Rough figures, taken from calculations and perturbed at random

approximate HSE06 gives the N_O substitutional defect immediately neighbouring N substituting for O in monoclinic HfO2 (P21/c) a binding energy of the neutral pair of 1.56 eV.